KCu2VS4 (space group Ama2)
functional: ML-r2SCAN
electronic permittivity by r2SCAN: 5.65

Ba9Ca17MnO27 (space group P3m1)
functional: ML-r2SCAN and HSE06
electronic permittivity: 3.50

Ba3SrTa2Te9 (space group P63/m)
functional: ML-HSE06
electronic permittivity: 8.5

SrSn3Te4 (space group Pm)
functional: ML-r2SCAN and r2SCAN+rVV10
electronic permittivity: 19.1

Ca8Ta16O31 (space group Pm)
functional: ML-r2SCAN
electronic permittivity by r2SCAN: 6.93

TbTiO3F (space group P21/c)
functional: ML-HSE06
electronic permittivity: 4.00

Th(SO4)(OH)2 (space group Pnma)
functional: ML-r2SCAN
electronic permittivity: 2.88

KTe3O6F (space group R-3)
functional: ML-r2SCAN
electronic permittivity by r2SCAN: 3.84

Tl2Y2PaSe6 (space group C2/m)
functional: ML-HSE06
electronic permittivity: 6.16

Ba3GaTiN4 (space group P21/c)
functional: ML-r2SCAN
electronic permittivity by r2SCAN: 7.09

Bi2(SeO3)3 (space group P21/c)
functional: ML-HSE06
electronic permittivity: 4.02

Cs2Ni(SeO4)2·2H2O (space group P-1)
functional: ML-r2SCAN+U and HSE06
electronic permittivity: 2.57